Machine-learning estimates, not calculations

We ran surrogate r2SCAN+rVV10 on orthorhombic Y3Ge5 (011) on a tetragonal Cu2CdSnS4 (001) substrate (remark: this method failed a lab check: work of separation) and found that its work of separation (WoS) is 1.24 J/m^2. We ran surrogate r2SCAN+rVV10 on tetragonal MnIr (110) on an orthorhombic NbB (111) substrate and found that its work of separation (WoS) is 4.53 J/m^2. When cubic YPt3 (110) on a cubic NiAl (110) substrate is calculated with surrogate r2SCAN+rVV10, the work of separation (WoS) is 4.39 J/m^2. We ran surrogate r2SCAN+rVV10 on cubic Ir (111) on a cubic Ta (100) substrate and found that its work of separation (WoS) is 5.82 J/m^2. When cubic PaIr3 (110) on a tetragonal ZnSnP2 (101) substrate is calculated with surrogate r2SCAN+rVV10 (remark: this method failed a lab check: work of separation), the work of separation (WoS) is 3.31 J/m^2. When hexagonal MoTe2 (0001) on a rhombohedral Tl2O (0001) substrate is calculated with surrogate r2SCAN+rVV10, the work of separation (WoS) is 0.39 J/m^2. When tetragonal SrBr2 (100) on a hexagonal YCuO2 (10-10) substrate is calculated with surrogate r2SCAN+rVV10, the work of separation (WoS) is 1.07 J/m^2. We ran surrogate r2SCAN+rVV10 on ZnTiO3 (0001) covered by Nb (110) (remark: this method failed a lab check: a work of adhesion's change between two substrates) and found that its interfacial cleavage energy is 1.67 J/m^2. We ran surrogate r2SCAN+rVV10 on R-3m KNdTe2(0001) on R-3m RbLuS2(0001) and found that its work of separation (WoS) is 0.76 J/m^2. When Fm-3m Au(111) on Pm-3m Na3OCl(100) is calculated with surrogate r2SCAN+rVV10 (remark: this method failed a lab check: work of separation), the work of separation (WoS) is 0.94 J/m^2. When R-3m MgAl2Se4(0001) on R3c Ag3AsS3(11-20) is calculated with surrogate r2SCAN+rVV10, the work of separation (WoS) is 0.25 J/m^2. We ran surrogate r2SCAN+rVV10 on hexagonal BaAg5 (11-21) on a monoclinic MoO2 (10-1) substrate and found that its work of separation (WoS) is 1.32 J/m^2. When Im-3m Fe(111) on Im-3m Nb(110) is calculated with surrogate r2SCAN+rVV10, the work of separation (WoS) is 4.62 J/m^2. When monoclinic Zn3Mo2O9 (001) on a hexagonal MgTe (11-20) substrate is calculated with surrogate r2SCAN+rVV10, the work of separation (WoS) is 1.21 J/m^2. When hexagonal ZrTe (10-10) on a cubic Cu3VSe4 (110) substrate is calculated with surrogate r2SCAN+rVV10 (remark: this method failed a lab check: work of separation), the work of separation (WoS) is 0.56 J/m^2. When hexagonal Ti (10-10) on a cubic InAs (100) substrate is calculated with surrogate r2SCAN+rVV10 (remark: this method failed a lab check: work of separation), the work of separation (WoS) is 3.06 J/m^2. When tetragonal MoSi2 (110) on a tetragonal HfO2 (101) substrate is calculated with surrogate r2SCAN+rVV10 (remark: this method failed a lab check: work of separation), the work of separation (WoS) is 1.29 J/m^2. When Fm-3m HfC(100) on I4/mmm Sr4As2O(001) is calculated with surrogate r2SCAN+rVV10 (remark: this method failed a lab check: work of separation), the work of separation (WoS) is 0.72 J/m^2. We ran surrogate r2SCAN+rVV10 on SnSe (010) (Cmcm) on a hexagonal SrAgP (10-10) substrate and found that its work of separation (WoS) is 0.64 J/m^2. When cubic Mo (111) on a hexagonal Hf5Ge3 (10-11) substrate is calculated with surrogate r2SCAN+rVV10, the work of separation (WoS) is 4.1 J/m^2. When cubic LuRh2 (100) on a cubic GaP (110) substrate is calculated with surrogate r2SCAN+rVV10 (remark: this method failed a lab check: work of separation), the work of separation (WoS) is 2.59 J/m^2. When orthorhombic SiS2 (010) on a tetragonal MgGeP2 (001) substrate is calculated with surrogate r2SCAN+rVV10, the work of separation (WoS) is 0.61 J/m^2. When orthorhombic LaRh (001) on a tetragonal Pb2ZrTiO6 (110) [perovskite (100)] substrate is calculated with surrogate r2SCAN+rVV10 (remark: this method failed a lab check: work of separation), the work of separation (WoS) is 2.09 J/m^2. We ran surrogate r2SCAN+rVV10 on cubic Au (110) on a tetragonal Ta5Si3 (110) substrate and found that its work of separation (WoS) is 3.84 J/m^2.